Learned estimates of DFT results for known or invented materials:

compound & functional & remark & elastic modulus (E) [GPa] \\
\hline
melt-quenched amorphous Si$_{0.38}$Ba$_{0.35}$B$_{0.27}$O$_{0.25}$N$_{0.84}$ & ML-r2SCAN+rVV10 & a learned potential made the glass & 67 \\
amorphous Nb57Co43 oxide & ML-r2SCAN+rVV10 & a learned potential made the glass & 78 \\
melt-quenched amorphous B$_{2}$O$_{3}$-Bi$_{2}$O$_{3}$-TiO$_{2}$ (27.9 mol% Bi$_{2}$O$_{3}$ and 19.8 mol% TiO$_{2}$, balance B$_{2}$O$_{3}$) & ML-r2SCAN+rVV10 & a learned potential made the glass & 52.3 \\
melt-quenched amorphous Si$_{0.5}$Al$_{0.34}$Ca$_{0.16}$O$_{1.11}$N$_{0.37}$ & ML-r2SCAN+rVV10 & a learned potential made the glass & 118 \\
melt-quenched amorphous In$_{2}$O$_{3}$-Al$_{2}$O$_{3}$ (43 mol% Al$_{2}$O$_{3}$, balance In$_{2}$O$_{3}$) & ML-r2SCAN+rVV10 & a learned potential made the glass & 120 \\
amorphous Ba44In35Si13Ga8 oxide & ML-r2SCAN+rVV10 & a learned potential made the glass & 56 \\
amorphous Ge63Sc23P14 oxide & ML-r2SCAN+rVV10 & a learned potential made the glass & 63 \\
amorphous Co43Ta40Zr17 oxide & ML-r2SCAN+rVV10 & a learned potential made the glass & 101 \\